At the ML-r²SCAN, from the Fermi surface level, Sc3Se3S in P-3c1 shows a mean plasma frequency of 2.7 eV. At the ML-r²SCAN+rVV10 level, C9GeSnSr3Th in I-4m2, #119 shows a plasma frequency of 3.6 eV. At the ML-r²SCAN level, GeMnTi in P-62m, #189 shows a plasma frequency of 2.2 eV. At the ML-r²SCAN level, HgMn5MoPb4 in P-62m, #189 shows a plasma frequency of 3.3 eV. According to ML-r²SCAN, Ce2In4IrLa3Ru2 in P2/m, #10 has a plasma frequency of 2.4 eV. According to ML-r²SCAN, CaPbPt4SrY in P-42m, #111 has a plasma frequency of 4.2 eV. According to ML-r²SCAN, Ga4HfRh in Cmcm, #63 has a plasma frequency of 4.2 eV. According to ML-r²SCAN, AuMn2Pd13Pt2Zn in I4/mmm, #139 has a plasma frequency of 4.3 eV. According to ML-r²SCAN, MnPtZn6 in Amm2, #38 has a plasma frequency of 4.9 eV. At the ML-r²SCAN level, B8Hf7LaNb7Th in Pm, #6 shows a plasma frequency of 3.0 eV. According to ML-r²SCAN, NiPbV in P-62m, #189 has a plasma frequency of 1.9 eV. At the ML-r²SCAN level, CaPdPtIn2 in P4/nmm shows a plasma frequency of 4.8 eV.